Estimated by a model fitted to DFT

ML-HSE06 predicts that O on C's site next to interstitial C in C in Fd-3m has a pairing energy (positive if bound) for neutral defects of 5.34 eV.

ML-predicted HSE06 gives As on O's site next to interstitial O in anatase TiO2 in I41/amd a pairing energy (positive if bound) for n-type limit, E$_F$ = E$_c$ of 0.31 eV.